Estimates, from a fitted model

Columns: ML-estimated heat of formation [eV/atom]; ML-estimated Young's modulus [GPa]; ML-estimated room-temperature thermal conductivity [W m⁻¹ K⁻¹]; ML-estimated Debye temperature [K]
Li8MgSO8, -2.32 110 2.30 662
Cr3S, -0.38 200 6.9 466
K5Si2H13, -0.19 27 1.82 334
H2AgClO, -0.82 21 0.80 197
MoRb2Cl6, -1.69 19 1.02 162
IrBeS3, -0.71 150 11.1 362
GdS0.81N0.2O0.015, -2.20 140 13.6 287
SiAl3, -0.02 90 96 433
SmB3H12, -0.24 25 3.33 324
Ag3As3Mo, -0.04 71 3.25 203
Ni0.6Co0.4Te1.77, -0.22 68 13.3 213
Zr2FeCo, -0.33 140 22.7 340
Mn2V6GeO19, -2.29 80 2.57 421
Ba3Ge6(NO6)2, -2.13 100 2.35 372
Ti(SO3)2, -1.90 46 2.68 322
Mn3Na2S4, -1.16 49 2.35 288
SnCl4, -1.07 12 1.25 135
TeF2, -1.66 36 1.89 200
InTaZn2N4, -0.55 160 8.6 392
KY3BiF13, -3.74 80 1.20 342
Lu2CdCo3TeO10, -2.10 170 2.27 403
P5O2, -0.78 39 8.4 316
Ca5Sn3, -0.71 57 1.63 262
TlIF2O2, -1.11 26 0.497 151
Sn3Cd, -0.02 40 31.6 158
Ta3NaSe2O12, -2.27 100 1.92 327
H2Mg2O5Si, -2.59 110 6.3 600
TiB1.65Cu0.35, -0.88 400 39.0 847
Cr0.402Ir0.268S2, -0.54 77 4.50 306
Al4La (Cmcm), -0.39 110 28.8 395
PtNa2F6, -2.27 43 1.81 271
Sn3GeTe3S2, -0.33 37 0.57 176